Crystal  Method  Remark  Average cation CN
amorphous 61.7WO3-14.3Ta2O5-24SiO2 (mol%)  ML-r2SCAN+rVV10  a learned potential made the glass  4.95
amorphous Ni35Ge30Al25Zr10 oxide  ML-r2SCAN+rVV10  a learned potential made the glass  4.78
amorphous 33.1B2O3-24.4Ta2O5-42.5ZrO2 (mol%)  ML-r2SCAN+rVV10  a learned potential made the glass  4.88
amorphous 75.4HfO2-14.3Al2O3-10.3TiO2 (mol%)  ML-r2SCAN+rVV10  a learned potential made the glass  5.94
amorphous Sn58Al33In9 oxide  ML-r2SCAN+rVV10  a learned potential made the glass  5.52
amorphous 54MgO-39GeO2-7TiO2 (mol%)  ML-r2SCAN+rVV10  a learned potential made the glass  4.79
amorphous 74.2SiO2-17.6P2O5-8.2K2O (mol%)  ML-r2SCAN+rVV10  a learned potential made the glass  4.44
amorphous 56.7SiO2-19.3TiO2-17.1GeO2-7B2O3 (mol%)  ML-r2SCAN+rVV10  a learned potential made the glass  3.96
amorphous Nb58Ti24Zr10Hf8 oxide  ML-r2SCAN+rVV10  a learned potential made the glass  5.77
amorphous K43Al33Sr24 oxide  ML-r2SCAN+rVV10  a learned potential made the glass  5.25
amorphous 29B2O3-43.9MgO-27.1ZnO (mol%)  ML-r2SCAN+rVV10  a learned potential made the glass  4.02
amorphous 57.5ZrO2-19.8La2O3-22.8HfO2 (mol%)  ML-r2SCAN+rVV10  a learned potential made the glass  6.61
a-Hf0.55Ge0.34Al0.11O1.748N0.132  ML-r2SCAN+rVV10  a learned potential made the glass  5.48
amorphous 79.5SnO2-20.5Ta2O5 (mol%)  ML-r2SCAN+rVV10  a learned potential made the glass  5.84
amorphous Co47In36Ta17 oxide  ML-r2SCAN+rVV10  a learned potential made the glass  5.29
a-Zr0.52Al0.27Hf0.21O0.856N0.673  ML-r2SCAN+rVV10  a learned potential made the glass  5.52
a-ZrO0.938N0.708  ML-r2SCAN+rVV10  a learned potential made the glass  6.02
amorphous Si69K31 oxide  ML-r2SCAN+rVV10  a learned potential made the glass  4.80
amorphous Hf73Fe15Al12 oxide  ML-r2SCAN+rVV10  a learned potential made the glass  6.02
amorphous 46.8Al2O3-29SiO2-14.5B2O3-9.7SrO (mol%)  ML-r2SCAN+rVV10  a learned potential made the glass  4.30
amorphous 30.7Bi2O3-53.6SiO2-15.7ZrO2 (mol%)  ML-r2SCAN+rVV10  a learned potential made the glass  4.88
amorphous La52Hf26Zr22 oxide  ML-r2SCAN+rVV10  a learned potential made the glass  6.58
a-Si0.73In0.27O1.729N0.091  ML-r2SCAN+rVV10  a learned potential made the glass  4.33
a-Si0.85Ta0.15O1.483N0.394  ML-r2SCAN+rVV10  a learned potential made the glass  4.15
amorphous Al oxynitride with 48% N  ML-r2SCAN+rVV10  a learned potential made the glass  4.20
amorphous 60BaO-34.7HfO2-5.3Al2O3 (mol%)  ML-r2SCAN+rVV10  a learned potential made the glass  5.96
amorphous Al39La32Pb29 oxide  ML-r2SCAN+rVV10  a learned potential made the glass  4.95
a-Si0.65Al0.3Y0.05O1.327N0.332  ML-r2SCAN+rVV10  a learned potential made the glass  4.20
amorphous 86.4GeO2-13.6B2O3 (mol%)  ML-r2SCAN+rVV10  a learned potential made the glass  3.81
a-Ta0.77Al0.16P0.07O2.038N0.202  ML-r2SCAN+rVV10  a learned potential made the glass  5.24
amorphous 46SiO2-42ZrO2-12TiO2 (mol%)  ML-r2SCAN+rVV10  a learned potential made the glass  5.02
amorphous 55.3In2O3-37.4SrO-7.3Ga2O3 (mol%)  ML-r2SCAN+rVV10  a learned potential made the glass  5.52